Surrogate-model predictions (not first-principles results)

At the ML-r²SCAN level, Ba5Ru2O10 [C222_1] (remark: without LO-TO splitting) shows a maximum zone-center phonon frequency (no LO-TO splitting) of 731 cm⁻¹.